Surrogate-model predictions

Crystal	Space group	System	Functional	Remark	Result
baddeleyite-type hafnium dioxide	-	vanadium interstitial next to a Be dopant on a Hf site	surrogate HSE06 hybrid DFT	shallow levels aren't counted	transition level above valence band (+1/0) 3.33 eV
4H-silicon carbide	P6₃mc	Sb(C)–As(C) complex	surrogate HSE06 hybrid DFT	shallow levels aren't counted	transition level above valence band (+1/0) 3.09 eV
α-quartz silicon dioxide	-	N interstitial migration, triply positive	ML-r2SCAN meta-GGA	-	migration barrier 1.35 eV
wurtzite zinc(II) oxide	-	Au interstitial migration, singly negative	ML-estimated HSE06 hybrid DFT	-	migration barrier 0.95 eV
diamond-cubic silicon	-	vacancy-assisted diffusion of substitutional Pd on Si sites, net charge 0	ML-predicted r2SCAN meta-GGA	-	migration barrier 1.17 eV
hexagonal boron nitride	-	Cr interstitial migration, singly positive	ML-predicted HSE06 hybrid DFT	-	migration barrier 0.31 eV
rhombohedral LaAlO3	R-3c	Hf on Al's site next to In on Al's site	ML-HSE06 hybrid DFT	shallow levels aren't counted	transition level above valence band (+2/+1) 0.07 eV
rutile SnO2	P42/mnm	In on Sn's site next to Li on Sn's site	ML-estimated HSE06 hybrid DFT	shallow levels aren't counted	transition level above valence band (-2/-3) 1.9 eV